Output of a DFT surrogate for materials that may not exist (not simulated directly):

According to ML-DD-r2SCANH with spin-orbit coupling, TlCuPSe3 (space group P21/c) has an estimated band gap of 2.3 eV.
According to ML-r2SCAN, the (011) face of magnesium tantalum germanide (Mg₂Ta₃Ge₄) (space group P2₁/c) has a work function of 4.1 eV.
At the ML-r2SCAN level, Zr12MoGa3 (space group Pmmm) shows an energy of formation of -0.2 eV/atom.
At the ML-r2SCAN level, a dilute Ni solute in In (space group I41/amd) shows a heat of solution from its element of 0.8 eV.
According to ML-r2SCAN+rVV10, the (103̄) face of RbInGeCl₆ (space group P2₁) has a surface energy of 0.2 J/m2.
At the ML-r2SCAN+rVV10 level, P63/mmc Tb(0001) on Pnma PtSi(011) (remark: this method failed a lab check) shows a work of separation of 3.5 J/m².
At the ML-r2SCAN level, N in Pd at 500 K shows a free energy of segregation to grain boundaries of -0.4 eV.
According to ML-r2SCAN, ordered Ba₀.₅Sr₀.₅Sn₀.₅Ge₀.₅ (space group Amm2) has an estimated band gap of 0.0 eV.